NaYSn₂Cl₈ in No. 10
functional: ML-hybrid DFT (HSE06)
estimated least direct gap: 3.93 eV

TlMnSO3F4 in P21/m
functional: ML-r2SCAN+U
estimated least direct gap: 1.71 eV

SrAl₂O₄ in No. 74
functional: ML-hybrid DFT (HSE06)
estimated least direct gap: 5.53 eV

LiYTe2 in Pmmn
functional: ML-r2SCAN+rVV10
estimated least direct gap: 1.23 eV

Sn₃CdI₈ in No. 166
functional: ML-hybrid DFT (HSE06)
estimated least direct gap: 2.49 eV

Sn₄Sb₂O₉ in No. 2
functional: ML-r2SCAN+U
estimated least direct gap: 2.40 eV

Sr3SiO4 in R3m
functional: ML-DFT (r2SCAN)
estimated least direct gap: 1.76 eV

CrNb₄As₂SiO₂₀ in No. 3
functional: ML-DFT (r2SCAN)
estimated least direct gap: 1.68 eV

Cd4Ag4Se3SBr4 in Pm
functional: ML-hybrid DFT (HSE06)
estimated least direct gap: 1.78 eV

KCa₃LaInH₁₃ in No. 5
functional: ML-r2SCANh
estimated least direct gap: 3.88 eV

Ag₂CoMgF₆ in No. 14
functional: ML-hybrid DFT (HSE06)
estimated least direct gap: 3.52 eV

TlKMgS₃ in No. 2
functional: ML-hybrid DFT (HSE06)
estimated least direct gap: 2.43 eV

CoSm₂SnO₆ in No. 146
functional: ML-r2SCAN+U
remark: 4f levels left out
estimated least direct gap: 3.44 eV

FeVGeO₅ in No. 14
functional: ML-r2SCAN+U
estimated least direct gap: 1.21 eV

Cu₃Ga(PO₄)₄ in No. 25
functional: ML-DFT (r2SCAN)
estimated least direct gap: 0.34 eV

Ra₂GdMoO₆ in No. 139
functional: ML-r2SCAN+U
estimated least direct gap: 1.01 eV